Estimated by a model fitted to DFT

surrogate r2SCAN+rVV10 run on V-terminated trivanadium silicide (001) (A15 structure)/lithium(110) interface (remark: this method has passed no lab check, and failed one on pairs that react) finished: work of separation = 1.97 J/m²
surrogate r2SCAN+rVV10 run on Fd-3m Bi2Ir2O7(100) on Fd-3m Ca2Ta2O7(100) (remark: this method failed a lab check: work of separation) finished: work of separation = 1.66 J/m²